Rough figures, taken from calculations and perturbed at random

{"formula": "monoclinic HfO2", "case": "Mg-on-Hf substitution paired with the V_O defect at nearest-neighbour distance", "xc": "approximate HSE06", "association energy for Mg_Hf(-2) + v_O(+1) → Mg_Hf–v_O(-1) [eV]": 0.96}
{"formula": "2H-MoS2", "sg": "P63/mmc", "case": "F on S's site next to Ta on Mo's site", "xc": "approximate HSE06", "0/-1 thermodynamic level (from VBM) [eV]": 0.98}
{"formula": "3C-SiC", "sg": "F-43m", "case": "nearest-neighbour configuration of the B_Si substitutional defect and B on the Si sublattice", "xc": "approximate HSE06", "-1/-2 ionization level above the VBM [eV]": 1.55}
{"formula": "hexagonal La2O3", "case": "N at an O site beside N at an O site", "xc": "approximate HSE06", "remark": "the host may rearrange around N_O(+2); a level of N_O–N_O may be missing", "energy gain upon N_O(0) + N_O(+2) → N_O–N_O(+2) [eV]": 3.4}